Surrogate-model predictions

surrogate r2SCAN+rVV10 run on lithium sulfide (110) (Fm-3m) on Bi2OS2(001) (P4/nmm) finished: work of separation = 0.6 J/m²
surrogate r2SCAN+rVV10 run on zirconium pentatelluride (021) (Cmcm) on copper(100) (Fm-3m) finished: work of separation = 1.36 J/m²
surrogate r2SCAN+rVV10 run on zinc(10-10) (P63/mmc) on yttrium disilicide (103) (I41/amd) finished: work of separation = 1.29 J/m²
surrogate r2SCAN+rVV10 run on hafnium nitride (100) (Fm-3m) on chromium dioxide (100) (P42/mnm) finished: work of separation = 3.54 J/m²